Values estimated by a neural network (not calculations).

RuO2(110)/ZnAs2(100) Schottky contact | ML-r2SCAN+rVV10 with HSE06 band edges (remark: this method failed a lab check) | electron barrier: 0.62 eV